| formula | symmetry | functional | hole density of states mass [m_e] |
|---|---|---|---|
| HgZn$_3$S$_4$ | P-43m | ML-r²SCAN | 2.43 |
| CeCd(VO$_4$)$_2$ | I-4m2 | ML-r²SCAN | 7.6 |
| RhF2 | P21/c | ML-r²SCAN | 6.6 |
| N$_7$H$_9$FO$_2$ | C2/c | ML-r²SCAN+rVV10 | 10.5 |
| C$_{22}$H$_{24}$Eu$_2$O$_{16}$ | P-1 | ML-r²SCAN+rVV10 | 8.0 |
| IrPSe$_3$ | C2/m | ML-r²SCAN+rVV10 | 1.71 |
| K$_2$SCl$_6$ | Fm-3m | ML-r²SCAN+rVV10 | 7.6 |
| Ag$_2$Bi$_2$SSe$_3$ | C2 | ML-r²SCAN+rVV10 | 0.89 |
| MgAs$_2$S$_6$ | C2/c | ML-r²SCAN+rVV10 | 1.91 |
| Rb$_2$MgH$_4$ | Amm2 | ML-r²SCAN | 2.95 |
| Sr2ZrTe2S2 | I4/mmm | ML-r²SCAN+rVV10 | 0.84 |
| Rb$_2$SbUTe$_4$ | P-1 | ML-r²SCAN+rVV10 | 7.0 |
| CaMo$_3$(BO$_3$)$_4$ | C2 | ML-r²SCAN+U | 9.8 |
| Y$_2$Te$_3$ (yttrium(III) telluride) | R-3c | ML-r²SCAN+rVV10 | 0.74 |
| Cs$_{10}$K$_6$BeIn$_2$Cl$_4$F$_{16}$ | P1 | ML-r²SCAN+rVV10 | 9.1 |
| Cs$_2$GeO$_2$ | R3 | ML-r²SCAN+rVV10 | 2.46 |
| CaAlTl$_3$O$_7$ | Cmm2 | ML-r²SCAN | 4.7 |
| BiHgO$_2$Cl | C2/c | ML-r²SCAN | 3.21 |
| Cs$_4$RaMgNi$_2$F$_{12}$ | P-1 | ML-r²SCAN+U | 18.3 |
| TiZr2O6 | P-31m | ML-r²SCAN | 2.26 |
| Ag$_2$TiF$_6$ (silver hexafluorotitanate) | C2/m | ML-r²SCAN | 11.3 |
| Cs$_3$Ga$_2$As$_3$ | Cm | ML-r²SCAN+rVV10 | 2.12 |
| Ag2BeGeS4 | I-42d | ML-r²SCAN | 2.00 |
| Na$_2$Ti$_4$O$_9$ (sodium tetratitanate) | P-1 | ML-r²SCAN+rVV10 | 12.1 |
| Na$_2$Li$_{14}$Zr$_3$O$_{14}$ | Immm | ML-r²SCAN | 4.3 |
| Cs$_3$Sm$_3$DyTlTe$_8$ | Cm | ML-r²SCAN+rVV10 | 0.85 |
| Ca$_3$GeSe$_2$S$_2$ | R-3m | ML-r²SCAN+rVV10 | 2.23 |
| Fe1 Li4 Mo1 O6 | C2 | ML-r²SCAN+U | 14.5 |
| B15H12BrClN2O3 | Cc | ML-r²SCAN+rVV10 | 10.2 |
| Li$_3$Mg$_9$V$_3$FeO$_{16}$ | P2$_1$/c | ML-r²SCAN+U | 12.6 |
| FeTeBr$_2$ | P-1 | ML-r²SCAN+rVV10 | 5.3 |
| Rb$_2$KScH$_6$ | Fm-3m | ML-r²SCAN | 10.3 |